Approximate values from a learned model for possibly hypothetical materials (not calculations)

According to ML-GW (G₀W₀@r2SCAN), Mg6Be3Zn2CdSe12 (I4/mmm) has an estimated band-gap energy of 2.48 eV.
At the ML-HSE06 level, tetragonal Cr7InCu24P28Se4 (P42/mmc) shows an estimated band-gap energy of 0.00 eV.
At the ML-HSE06 level, monoclinic Rb3Sr3VSn2Se9 (Cm) shows an estimated band-gap energy of 1.16 eV.
At the ML-HSE06 level, monoclinic C2SnOBr6 (P21/c) shows an estimated band-gap energy of 3.75 eV.
At the ML-HSE06 level, tetragonal Cs2Rb4SbPdRhI18 (P4/nmm) shows an estimated band-gap energy of 0.48 eV.
According to ML-HSE06, orthorhombic Al12Ga4SiN16 (Cmc21) has an estimated band-gap energy of 1.89 eV.
According to ML-HSE06, tetragonal Pt5AlSb (P4/mmm) has an estimated band-gap energy of 0.00 eV.
According to ML-HSE06, orthorhombic Ba(OLi)Br (Pnma) has an estimated band-gap energy of 4.97 eV.
According to ML-GW (G₀W₀@r2SCAN), monoclinic CaAs2O6 (P2/c) has an estimated band-gap energy of 5.96 eV.
According to ML-HSE06, hexagonal Ra2Ba2CuAsS3 (P63/mmc) has an estimated band-gap energy of 1.12 eV.
At the ML-HSE06 level, monoclinic LaYGe6Ga4Rh4O24 (P2/m) shows an estimated band-gap energy of 2.23 eV.
According to ML-HSE06, NaHo(CO3)2 (R3m) (remark: 4f levels left out) has an estimated band-gap energy of 6.52 eV.
According to ML-HSE06, trigonal LiSrGaF6 (P-31c) has an estimated band-gap energy of 9.03 eV.
According to ML-DD-r2SCANH with spin-orbit coupling, triclinic C11H8ClN3O (P-1) has an estimated band-gap energy of 4.71 eV.
At the ML-HSE06 level, Mg2TiSnO6 (R3) shows an estimated band-gap energy of 4.98 eV.
At the ML-HSE06 level, cubic Sr4W6O19 (I23) shows an estimated band-gap energy of 0.34 eV.